Machine-learning estimates, not calculations

ML-r²SCAN+rVV10 run on stannite-type Cu2CdSnTe4(101) covered by tetragonal MnAl(001) (remark: this method failed a lab check: work of separation) finished: work of separation = 1.97 J m-2